Surrogate-model predictions

Task: estimate the surrogate HSE06 result for a pair made of boron at the silicon position and palladium at the carbon position in 4H-silicon carbide in P63mc, #186 (remark: shallow levels aren't counted).
Answer: transition level ε(−2/−1) measured from the VBM 2.81 eV